crystal; method; remark; separation energy per unit area [J m-2]
bilayer CrGeTe3; ML-r2SCAN+rVV10; this method failed a lab check; 0.286
bilayer of MoCoTeS6; ML-r2SCAN+rVV10; this method failed a lab check; 0.358
bilayer Nb2PtSe6; ML-r2SCAN+rVV10; this method failed a lab check; 0.354
bilayer of CaHCl; ML-r2SCAN+rVV10; this method failed a lab check; 0.363